Estimated by a model fitted to DFT

## monoclinic ZrO2 (space group P21/c), Hf on Zr's site next to S on O's site
estimated HSE06 results
binding energy (positive if they attract) (Fermi level at the host's own trapped hole's level): -0.02 eV

## alpha-quartz SiO2 (space group P3221), Zn on Si's site next to interstitial O
ML-estimated HSE06 results
binding energy (positive if they attract) (Zn_Si(+1) + O_i(+1) → Zn_Si–O_i(+2)): 1.91 eV

## tungstenite (tungsten disulfide) (space group P6<sub>3</sub>/mmc), Ni<sub>i</sub>–Ti<sub>W</sub> pair
surrogate HSE06 results
binding energy (positive if they attract) (Ti_W(-1) + Ni_i(+1) → Ti_W–Ni_i(0)): 0.92 eV

## bixbyite indium oxide, Mo<sub>In</sub>–Be<sub>In</sub> pair
ML-HSE06 results
binding energy (positive if they attract) (Be_In(-1) + Mo_In(+3) → Be_In–Mo_In(+2)): 1.49 eV

## B4 zinc oxide, Ti<sub>Zn</sub>–Nb<sub>Zn</sub> pair
ML-predicted HSE06 results
binding energy (positive if they attract) (Nb_Zn(+1) + Ti_Zn(+1) → Nb_Zn–Ti_Zn(+2)): -0.35 eV

## rutile (titanium dioxide), H<sub>i</sub>–Ge<sub>Ti</sub> pair
estimated HSE06 results
binding energy (positive if they attract) (Ge_Ti(0) + H_i(0) → Ge_Ti–H_i(0)): -0.01 eV

## HZO (space group Pc), Zn<sub>Zr</sub>–As<sub>Zr</sub> pair, alloy with ordered site occupancy
estimated HSE06 results
binding energy (positive if they attract) (As_Zr(+1) + Zn_Zr(-1) → As_Zr–Zn_Zr(0)): 0.6 eV

## wurtzite gallium nitride, Cl<sub>i</sub>–Mg<sub>Ga</sub> pair
surrogate HSE06 results
binding energy (positive if they attract) (between neutral defects): 3.4 eV

## baddeleyite-type hafnium oxide, Y<sub>Hf</sub>–Se<sub>O</sub> pair
ML-estimated HSE06 results
binding energy (positive if they attract) (Fermi level at the conduction band's bottom): 0.14 eV

## fluorite calcium fluoride, Se<sub>F</sub>–O<sub>F</sub> pair
ML-HSE06 results
binding energy (positive if they attract) (O_F(+1) + Se_F(+1) → O_F–Se_F(+2)): 2.2 eV

## diamond cubic Si (space group Fd-3m), Sb on Si's site next to interstitial K
ML-predicted HSE06 results
binding energy (positive if they attract) (Sb_Si(+1) + K_i(+1) → Sb_Si–K_i(+2)): -0.35 eV

## 3C-SiC (space group F-43m), S on C's site next to interstitial F
surrogate HSE06 results
binding energy (positive if they attract) (S_C(+2) + F_i(-1) → S_C–F_i(+1)): 1.11 eV

## beta-gallium oxide, Co<sub>i</sub>–S<sub>O</sub> pair
surrogate HSE06 results
binding energy (positive if they attract) (between neutral defects): -0.05 eV

## wurtzite AlN (space group P63mc), In on Al's site next to interstitial vanadium (V, which isn't a vacancy)
surrogate HSE06 results
binding energy (positive if they attract) (In_Al(0) + vanadium_i(+1) → In_Al–vanadium_i(+1)): 0.18 eV

## h-boron nitride, Na<sub>i</sub>–Ag<sub>B</sub> pair
ML-HSE06 results
binding energy (positive if they attract) (Fermi level at the valence band's top): 0.61 eV

## hafnon (hafnium silicate), Sn<sub>Si</sub>–Fe<sub>Si</sub> pair
surrogate HSE06 results
binding energy (positive if they attract) (Fe_Si(+1) + Sn_Si(0) → Fe_Si–Sn_Si(+1)): 0.11 eV

## cubic gallium arsenide, Mg<sub>Ga</sub>–Mg<sub>Ga</sub> pair
estimated HSE06 results
binding energy (positive if they attract) (Mg_Ga(-1) + Mg_Ga(-1) + h⁺ → Mg_Ga–Mg_Ga(-1)): -0.05 eV

## sinoite (disilicon dinitride oxide), Co<sub>i</sub>–Sn<sub>Si</sub> pair
ML-predicted HSE06 results
binding energy (positive if they attract) (between neutral defects): 1.28 eV

## IGZO (space group P2/m), Va<sub>Zn</sub>–Ti<sub>In</sub> pair, alloy with ordered site occupancy
ML-estimated HSE06 results
binding energy (positive if they attract) (Fermi level at the valence band's top): -0.24 eV

## alpha-Al2O3 (space group R-3c), Ga on Al's site next to interstitial C
ML-predicted HSE06 results
binding energy (positive if they attract) (Ga_Al(0) + C_i(0) → Ga_Al–C_i(0)): 0.22 eV

## sphalerite (zinc sulfide), Cu<sub>Zn</sub>–Ag<sub>Zn</sub> pair
ML-HSE06 results
binding energy (positive if they attract) (between neutral defects): 0.28 eV

## CuAu-I ordered InGaAs2 (space group P-4m2), Zn on Ga's site next to interstitial Na, an ordered alloy
ML-estimated HSE06 results
binding energy (positive if they attract) (between neutral defects): 1.01 eV

## rutile tin dioxide (space group P4<sub>2</sub>/mnm), W<sub>Sn</sub>–Li<sub>Sn</sub> pair
surrogate HSE06 results
binding energy (positive if they attract) (Li_Sn(-2) + W_Sn(+2) → Li_Sn–W_Sn(0)): 2.51 eV

## cubic diamond (carbon), O<sub>i</sub>–Mg<sub>C</sub> pair
estimated HSE06 results
binding energy (positive if they attract) (Mg_C(+1) + O_i(0) → Mg_C–O_i(+1)): 3.89 eV